| Crystal | Symmetry | System | Theory | Remark | Result |
|---|---|---|---|---|---|
| PbTiO3–K0.5Ag0.5Ta0.5Nb0.5O3 heterointerface, pseudomorphic on BaHf0.25Ti0.75O3(001) | - | - | an ML model of a dielectric-dependent hybrid with spin–orbit coupling | this method failed a lab check | VBO (PbTiO3 relative to K0.5Ag0.5Ta0.5Nb0.5O3) 0.78 eV |
| Rb3TiSb3W3O20 | C2/c, No. 15 | - | ML-r²SCAN | - | mh* 5.9 m_e |
| TaAu2CuTe4 | P42/n, No. 86 | - | ML-r²SCAN | - | static εr 9.4 |
| ordered Mg0.5Hg0.5In2Se4 | F-43m, No. 216 | neutral V_Se, Se-rich conditions | ML-r²SCAN | - | defect formation energy 1.65 eV |
| SnAgCa(10-10) surface | P-62m, No. 189 | - | ML-r²SCAN | - | vacuum work function 3.34 eV |
| Sn(100) on Si2N2O(010) (sinoite structure) | - | - | ML-r2SCAN+rVV10 with HSE06 band edges | - | n-type Schottky barrier 4.26 eV |
| cubic SrTl(110)/tetragonal BaWO4(101) interface | - | - | ML-r2SCAN+rVV10 with HSE06 band edges | this method failed a lab check | n-type Schottky barrier 0.69 eV |
| PtTe2–monolayer α-In2Se3 (tetrahedral In down) interface | - | - | ML-r2SCAN+rVV10 | - | unrelaxed interfacial cleavage energy 0.29 J/m² |
| AlGaSb2(001) contacted by BeCu | - | - | ML-r²SCAN | - | interface energy E_int 1.19 J/m² |
| Ni23B6 | Fm-3m, No. 225 | - | ML-r2SCAN+rVV10 | - | E_f -0.18 eV per atom |
| Y8Mn3CrC8 | R3m | - | ML-r2SCAN, quasi-harmonic to first order | - | mean linear thermal expansion coefficient at 300 K from r2SCAN 7.0 10⁻⁶/K |
| LiS2 | Pnnm, No. 58 | - | ML-r²SCAN | - | predicted Eg 0.86 eV |
| Zn2Pd3Sr3(010) surface | Cmcm, No. 63 | - | ML-r²SCAN | - | specific surface energy 0.53 J/m² |
| Pd2MgS2O9 | I4/mmm, No. 139 | V_O | ML-r2SCAN with HSE06 band edges | further charges may be stable | charge-state transition level (0/−) referenced to the VBM 2.49 eV |
| InAl6 | R-3m, No. 166 | - | ML-r2SCAN, quasi-harmonic to first order | - | mean linear thermal expansion coefficient at 300 K from r2SCAN 18.8 10⁻⁶/K |
| BiSr2O3F | P4/nmm, No. 129 | (Bi_Sr + Sr_Bi) defect complex, charge: 0 | ML-r2SCAN+U | - | energy cost of swapping two nearby atoms 1.13 eV |
| Ce2Rh4Pt2Si | P-3m1 | - | ML-r²SCAN | - | E_f -0.94 eV per atom |
| FeLaGe | P-1, No. 2 | - | ML-r²SCAN | - | room-temperature resistivity 200 μΩ-cm |
| Ca3Ir/amorphous HfSiO4 stack, with 7 O/nm² at the interface | - | - | ML-r²SCAN | a learned potential made the glass; this method failed a lab check | effective gate work function φm,eff 3.72 eV |
| RuCrO4 | P2/c, No. 13 | neutral V_O, O-rich conditions | ML-r²SCAN | - | defect formation energy 3.47 eV |
| MnTi2O6 | P-3m1 | (0001) surface | ML-r²SCAN | - | ionization potential (IP) 8.44 eV |
| In2IrO5 | Pc | - | ML-r²SCAN | - | rigidity modulus 72 GPa |
| BaSnO3 | Pm-3m | Ba vacancy | ML-r2SCAN with HSE06 band edges | further charges may be stable | charge-state transition level (0/−) referenced to the VBM 0.61 eV |
| β-Ga2O3(-201) contacted by Ni3Ge | - | - | ML-r2SCAN with HSE06 band edges | this method failed a lab check | n-type Schottky barrier 0.65 eV |
| TaTiAlO6 | R3, No. 146 | - | ML-r2SCANh | without LO-TO splitting | highest-frequency Γ mode without LO–TO splitting 860 cm^-1 |
| Rb3Sb2Br9 | P-3m1, No. 164 | - | ML-HSE06 | - | high-frequency relative permittivity 4.10 |
| MoCu2Se4 in bilayer form | - | - | ML-r2SCAN+rVV10 | this method failed a lab check | energy per unit area required to separate the layers 0.316 J/m² |
| Mo4Al3N8(10-13) surface | P63/mmc, No. 194 | - | ML-r²SCAN | - | vacuum work function 4.31 eV |
| Bi16O7SeF32(1-11) surface | P1, No. 1 | - | ML-r2SCAN+rVV10 | - | specific surface energy 0.52 J/m² |
| Ba12Mg3ScIn4 | Cm | - | ML-r²SCAN | - | rigidity modulus 9.3 GPa |
| Fe3MoV4(010) surface | Pmmm, No. 47 | - | an ML model of the study of adsorption in HSE06 (starting from r2SCAN's structures) | - | HSE06 adsorption energy of OH -1.79 eV |
| Hf3Y4O12 | P-1, No. 2 | Cl_O | ML-HSE06 | further charges may be stable | charge-state transition level (+/0) referenced to the VBM 5.08 eV |